Surrogate-model predictions (not first-principles results).

[ML-r2SCAN with HSE06 band edges] YAu in contact with AlGaSb2 (110) (remark: this method failed a lab check): φBn = 0.3 eV